TaGeCr (space group Imma) | ML-r2SCAN meta-GGA | lowest plasmon frequency: 20 eV
V₄InGeSe₂ (space group P6̄m2) | ML-r2SCAN meta-GGA | lowest plasmon frequency: 18 eV
Sc₄MgGa₃ (space group R3̄m) | ML-r2SCAN meta-GGA | lowest plasmon frequency: 14 eV
Au8In2Ga (space group Immm) | ML-r2SCAN meta-GGA | lowest plasmon frequency: 11 eV
CsC7Te (space group R-3) | ML-r2SCAN meta-GGA | lowest plasmon frequency: 2 eV
ScIr2Si2 (space group I4/mmm) | ML-r2SCAN meta-GGA | lowest plasmon frequency: 19 eV
SrCoSb₂ (space group Cmcm) | ML-r2SCAN+rVV10 | lowest plasmon frequency: 14 eV
Ba₆Zn₄Ga₂SnGe₈Au₉ (space group P4mm) | ML-r2SCAN meta-GGA | lowest plasmon frequency: 12 eV
Ir2HfPt (space group Cmcm) | ML-r2SCAN meta-GGA | lowest plasmon frequency: 14 eV
Sc2Mg4InAl (space group P-3m1) | ML-r2SCAN meta-GGA | lowest plasmon frequency: 12 eV
YFe₂₆Ge₃Rh₂ (space group Immm) | ML-r2SCAN meta-GGA | lowest plasmon frequency: 16 eV
BaSc₂Zr₂ (space group Cmcm) | ML-r2SCAN meta-GGA | lowest plasmon frequency: 10 eV
ordered Mg₀.₅Zn₀.₅Al₂ (space group Pmmm) | ML-r2SCAN meta-GGA | lowest plasmon frequency: 15 eV
La₂Ir₃Si₅ (space group Ibam) | ML-r2SCAN meta-GGA | lowest plasmon frequency: 17 eV
Pr₂Fe₂Sc (space group P4/mbm) | ML-r2SCAN meta-GGA | lowest plasmon frequency: 12 eV
Ba₂Au₃SrSn₄ (space group P4̄m2) | ML-r2SCAN meta-GGA | lowest plasmon frequency: 11 eV
Y3Pu2Ni2Sn8Rh4 (space group Cmmm) | ML-r2SCAN meta-GGA | lowest plasmon frequency: 14 eV
ErRu₂Ge₂ (space group I4/mmm) | ML-r2SCAN meta-GGA | lowest plasmon frequency: 17 eV
Cu₉VAl₂ (space group P6̄m2) | ML-r2SCAN meta-GGA | lowest plasmon frequency: 14 eV
KBaFe3Co3 (space group Amm2) | ML-r2SCAN meta-GGA | lowest plasmon frequency: 9 eV
Mg₂TiAg (space group Fm3̄m) | ML-r2SCAN meta-GGA | lowest plasmon frequency: 12 eV
NbCo₂Si (space group P4/mmm) | ML-r2SCAN meta-GGA | lowest plasmon frequency: 21 eV
CaSc₃Al₈ (space group P3m1) | ML-r2SCAN meta-GGA | lowest plasmon frequency: 15 eV
Sc₂HgSi₂ (space group P4/mbm) | ML-r2SCAN meta-GGA | lowest plasmon frequency: 15 eV